Neural-network predictions (not first-principles results)

With ML-r2SCAN, we obtain for CaO₄SnTi (Imma) a hole polaron mass of 1.81 m_e.
Calculations on As₂OSrTi₂ (P4/mmm) with ML-r2SCAN+rVV10 yield a density of 5.09 g/cm³.
With ML-r2SCAN, we obtain for Sc4CuBi2 (R-3m) a net moment of 0.211 μB per atom.
With ML-rev-vdW-DF2, we obtain for Ca₃N₆STa₉Tl (P2₁/c) a net moment of 0.000 μB per atom.
Calculations on CuO₆Pd₂ (P1̄) with ML-r2SCAN+rVV10 yield a mean phonon frequency of 391 cm-1.
Calculations on AuHfPd₄ (Immm) with ML-r2SCAN yield a reflectance (633 nm) of 52.8 %.
Calculations on CuIr₉Y₂ (P4/mmm) with ML-r2SCAN yield a density of 17.5 g/cm³.
With ML-r2SCAN+rVV10, we obtain for Ba₂Ca₄N₃Sb₂Sr₃ (R3̄) an interband ε2 (2 eV) of 2.45.
With ML-r2SCAN, we obtain for BeO₃Rb₄ (P1̄) an elastic constant (C33) of 46 GPa.
Calculations on B₄At₄H₄AuC₄Cl₂ (P2₁) with ML-r2SCAN+SOC yield a conduction spin splitting of 14.7 meV.
With ML-PBEsol, we obtain for ScTi3C4 (Pm-3m) a volume of 10.5 Å³ per atom.
Calculations on Ag₂K₂O₂₁P₆Se₄Zr₃ (P2₁) (calculated at 300 K) with ML-r2SCAN+rVV10 yield a heat capacity weighted anharmonic linewidth percent of frequency of 6.14.
Calculations on PRh₂Y (Cmcm) with ML-r2SCAN yield a permittivity at 633 nm (ε1) of 1.5.
Calculations on NbPd6Cu2 (P42/mnm) with ML-r2SCAN yield an interband ε2 (1.5 eV) of 40.4.
Calculations on Br₄Cs₆O (R3̄c) with ML-r2SCAN+rVV10 yield a mean phonon frequency of 80 cm-1.
With ML-r2SCAN, we obtain for Cu₅In₈Nb₂Ti₅ (P4/mmm) a longitudinal sound speed of 4.83 km/s.
Calculations on ClCo₄H₃O₇Si (C2/m) with ML-r2SCAN+U and HSE06 yield an electronic polarisability of 17.6 Å³ per formula unit.
Calculations on Y2Pa2Mn8BeB18 (Pmm2) with ML-r2SCAN yield a bulk over shear modulus of 1.092.
Calculations on Ag₃Br₇F₄FrIPt (R3) with ML-r2SCAN yield a vibrational free energy (100 K) of 14.6 meV/atom.
Calculations on tungsten(100) (Im3̄m) on thulium(0001) (P6₃/mmc) with ML-r2SCAN+rVV10 yield a contact potential of 0.97 eV.
Calculations on BiInSe₂ (C2/m) with ML-r2SCAN+rVV10 yield an elastic constant (C12) of 23 GPa.
With ML-r2SCAN shifted to the HSE06 gap, we obtain for O₁₁Pr₂Te₄ (C2/c) a birefringence at long wavelengths of 0.173.
With ML-r2SCAN, we obtain for Ir8C3O3N (R-3m) a universal anisotropy index of 1.60.
Calculations on P21/c La2Si2O7(001) on Pca21 ZrO2(100) with ML-r2SCAN+rVV10 yield an interface dipole of -0.85 eV.